formula  space group  functional  mean tensile surface stress (τ_11 + τ_22)/2 [N/m]
tetragonal Hf4Fe4Si7(110) surface  I4/mmm  ML-r2SCAN  1.90